Estimates, from a fitted model

# ML-estimated highest phonon frequency [THz]; ML-estimated Debye temperature [kelvin]; ML-estimated temperature of fusion [kelvin]
EuSbF$_8$ | 21.6 250 811
C$_6$H$_4$N$_3$F | 99.1 300 480
FeTaCl5 | 12.1 170 688
VBiTeO$_6$ | 27.5 290 1061
Hg$_3$H$_4$Se$_2$O$_{11}$ | 63.0 200 643
CsReS4 (I41/a) | 15.6 140 897
CaH2CIO3 | 96.8 270 825
Co$_{0.94}$Ni$_{0.06}$Sb$_3$ | 8.16 300 1098
LiCSN | 64.2 250 554
Sr$_2$Fe$_{0.82}$TeNi$_{0.18}$O$_6$ (C2/m) | 22.7 430 1760
FeCl$_2$O$_6$ | 35.5 260 466
RbCs$_2$LaF$_6$ | 12.1 190 1177
TlCl$_{2.85}$I$_{0.15}$ | 10.0 120 501
CoTiN$_2$ (P6$_3$/mmc) | 21.0 630 1817
YNBr | 25.2 240 1360
Gd$_2$Li$_{0.2}$Cu$_{0.8}$O$_4$ | 19.1 370 1944